A fitted model's guesses for possibly hypothetical materials.

Calculations on a largely disordered W₃Tl electrode on a-HfSiO₄ with ML-DFT-r2SCAN (remark: a learned potential made the glass) yield a unrelaxed work of separation of 0.90 J/m².
With ML-DFT-r2SCAN, we obtain for an IrSc electrode on a-Al₂O₃, with 4.5 interfacial O atoms per nm² (remark: a learned potential made the glass) a unrelaxed work of separation of 3.54 J/m².